crystal; symmetry; method; remark; result
single-layer h-BN contacted by TaC (100); -; ML-r²SCAN+rVV10; -; unrelaxed work of adhesion 0.42 J m-2
B3P2; #220; ML-HSE06; -; predicted E_gap 1.74 eV
amorphous 37.1Ta2O5-24.2Al2O3-38.7SiO2 (mol%); -; ML-HSE06; a learned potential made the glass; predicted band gap including tail states 4.85 eV
ordered Ba0.2Ca0.8Te; #12; ML-r²SCAN+rVV10; -; effective mass of electrons 0.39 m0
SiCl2F10; #1; ML-r²SCAN and r²SCAN+rVV10; -; static k value 4.15
P-3m1 SrMg2As2(0001) on I-42d CuInSe2(110); -; ML-r²SCAN+rVV10 with HSE06 band edges; -; valence band offset of SrMg2As2 with respect to CuInSe2 -0.02 eV
C12H7Br2N; #4; ML-HSE06; -; predicted E_gap 3.58 eV
NiNb3C3; #194; ML-r2SCAN; -; formation energy per atom -0.42 eV per atom